Surrogate-model predictions

When C-vacancy-assisted migration of C-site As in 3C-carborundum [F-43m, cubic] (net charge 0) is calculated with surrogate r2SCAN meta-GGA, the migration barrier is 4.6 eV.